Predictions of a model fitted to DFT for materials that may not exist (not calculations):

At the ML-r2SCAN level, TaNiIr₂ (P4/mmm) shows an E_form of -0.59 eV per atom.
At the ML-r²SCAN+D3 level, amorphous Ga₁₃Te₄₅Se₂₃S₁₉ (at.%) (remark: a learned potential made the glass) shows a ΔE_f of -0.11 eV per atom.
At the ML-r2SCAN level, a La₃NbO₇(011) slab (Cmcm) shows an ionization potential of 5.95 eV.
According to ML-r²SCAN+rVV10, amorphous B₀.₅₃Zr₀.₄₇O₁.₁₈N₀.₃₇ (remark: a learned potential made the glass) has an energy of formation of -2.60 eV per atom.